Estimated by a model fitted to DFT

According to ML-predicted HSE06, O on Si's site next to interstitial Cr in diamond cubic Si in Fd-3m has a binding energy (positive if they attract) (O_Si(0) + Cr_i(+1) → O_Si–Cr_i(+1)) of 1.35 eV.
At the surrogate HSE06 level, a pair made of Mn on the Ga site and C on the As site in CuAu-type InGaAs<sub>2</sub> (alloy with ordered site occupancy) shows a binding energy (positive if they attract) (C_As(-1) + Mn_Ga(-1) → C_As–Mn_Ga(-2)) of -0.33 eV.